Estimates from a network trained on simulations (not calculations).

We ran ML-r2SCAN+U on Cs2FrVF6 in R-3m and found that its gap to the next-higher conduction band in the same spin channel is 1.75 eV.
When CrTiCa3B3O11 in R-3 is calculated with ML-r2SCAN+U, the gap to the next-higher conduction band in the same spin channel is 0.01 eV.
When MoTl2LiF6 in Fm-3m is calculated with ML-r2SCAN+U, the gap to the next-higher conduction band in the same spin channel is 0.92 eV.
When U2CuKO2Se2 in P-4m2 is calculated with ML-r2SCAN, the gap to the next-higher conduction band in the same spin channel is 0.08 eV.
When Ta3Cr6TeO24 in R3 is calculated with ML-r2SCAN, the gap to the next-higher conduction band in the same spin channel is 0.04 eV.
When NaCrTi2O6 in C2/c is calculated with ML-r2SCAN+U, the gap to the next-higher conduction band in the same spin channel is 0.01 eV.
We ran ML-r2SCAN+U on Mn2MgF6 in R3 and found that its gap to the next-higher conduction band in the same spin channel is 1.95 eV.
When MgCr3O13P3 in P21/m is calculated with ML-r2SCAN+U, the gap to the next-higher conduction band in the same spin channel is 0.06 eV.
We ran ML-r2SCAN+U on Cs2UOCl5 in I4mm and found that its gap to the next-higher conduction band in the same spin channel is 0.00 eV.
When Zn5CoO12 in C2/m is calculated with ML-r2SCAN+U+rVV10, the gap to the next-higher conduction band in the same spin channel is 0.11 eV.
We ran ML-r2SCAN+U+rVV10 on FeCaSe6 in P222 and found that its gap to the next-higher conduction band in the same spin channel is 0.02 eV.
When W6Dy4Gd2Se7O14 in Pc is calculated with ML-r2SCAN+U, the gap to the next-higher conduction band in the same spin channel is 0.04 eV.
We ran ML-r2SCAN+rVV10 on C22H16F2CuN8O8 in P-1 and found that its gap to the next-higher conduction band in the same spin channel is 0.72 eV.
When Fe2CaBr2Cl6 in P-1 is calculated with ML-r2SCAN+U+rVV10, the gap to the next-higher conduction band in the same spin channel is 0.02 eV.
When VNi8Zn7O16 in R-3m is calculated with ML-r2SCAN+U, the gap to the next-higher conduction band in the same spin channel is 0.85 eV.
When CrTl2RbCl6 in Amm2 is calculated with ML-r2SCAN+U+rVV10, the gap to the next-higher conduction band in the same spin channel is 0.12 eV.